Surrogate-model predictions

estimated HSE06 predicts that the Mn-Cl pair (Mn_Ga–Clᵢ) in gallium mononitride has a binding energy Eb (Fermi energy at the valence band edge, positive means attraction) of -0.05 eV. ML-HSE06 predicts that the Al-Ni pair (AlC–NiSi) in 4H-carborundum has a binding energy Eb ((Al_C–Ni_Si)¹⁻ formed from Al_C⁰ + Ni_Si¹⁻, positive means attraction) of 1.57 eV. ML-estimated HSE06 predicts that the Ag-vacancy pair (AgHf–VO) in baddeleyite-type hafnium(IV) oxide (remark: shallow levels aren't counted) has a transition level ε(2+/1+) measured down from the CBM of 5.33 eV. estimated HSE06 predicts that O on Si's site next to interstitial Fe in alpha-quartz SiO2 (P3221) has a binding energy Eb (Fermi energy at the conduction band edge, positive means attraction) of 2.91 eV. surrogate HSE06 gives O on In's site next to interstitial Be in bixbyite In2O3 (Ia-3) (remark: shallow levels aren't counted) a transition level ε(2+/1+) measured from the VBM of 1.13 eV. surrogate HSE06 gives the Cl-In pair (ClO–InAl) in alpha-aluminum(III) oxide (R3̄c) (remark: shallow levels aren't counted) a transition level ε(1+/1-) measured down from the CBM of 1.18 eV. ML-HSE06 gives the C-La pair (CGe–LaGe) in germanium (remark: shallow levels aren't counted) a transition level ε(1+/0) measured from the VBM of 0.1 eV. ML-HSE06 predicts that Se on O's site next to Ti on Ga's site in beta-Ga2O3 (C2/m) has a binding energy Eb ((Se_O–Ti_Ga)⁰ formed from Se_O⁰ + Ti_Ga⁰, positive means attraction) of -0.11 eV.